Estimates from a network trained on simulations for real and hypothetical materials (not calculations):

Cs4Mg3H10 [Cmce, orthorhombic], interstitial Cu atom (Cu_i) / ML-r2SCAN with HSE06 band edges (remark: further charges may be stable) / acceptor ionization energy (0/−1) 3.52 eV
Ca2Pd2Pt2P3 [I-4m2], (213) surface / ML-PBEsol / surface energy σ 1.16 J/m^2
BaPb2SSe2 [P-3m1, trigonal] / ML-r2SCAN / r2SCAN-calculated ε_inf 9.5
Ba0.5Sr0.5TiO3/KNbO3, pseudomorphic on NdGaO3(001) / an ML model of a dielectric-dependent hybrid+SOC (remark: this method failed a lab check) / conduction-band edge of KNbO3 above that of Ba0.5Sr0.5TiO3 -0.66 eV
MoSiPt [Imm2] / ML-r2SCAN / plasma energy 2.89 eV
In(SeH)Se [Cc, monoclinic], Se-on-In antisite (Se_In), under the most favorable growth conditions for the defect / ML-r2SCAN with HSE06 band edges (remark: further charges may be stable) / formation energy ΔEf with the Fermi level at the center of the bandgap 1.20 eV
Y2Zr5Cu4IrRh [P4/nmm, tetragonal] / ML-HSE06 / estimated band gap Eg 0.00 eV
Y2GaSn4 [P-4m2, tetragonal] / ML-PBEsol / estimated band gap Eg 0.00 eV
hexagonal Ti3Al(0001)/trigonal La2O2S(0001) interface / ML-r2SCAN+rVV10 with HSE06 band edges (remark: this method failed a lab check) / Schottky barrier height for electrons 0.59 eV
AsBi5 [Cmmm, orthorhombic] / ML-r2SCAN+rVV10 / B0 48.2 GPa
Ba7GaFe3As4O23 [P-1, triclinic] / ML-HSE06 / estimated band gap Eg 3.43 eV
Ag2SnTe2S [Cmc21, orthorhombic], S-on-Te antisite (S_Te), under the most favorable growth conditions for the defect / ML-r2SCAN+rVV10 with HSE06 band edges (remark: further charges may be stable) / formation energy ΔEf with the Fermi level at the center of the bandgap 0.08 eV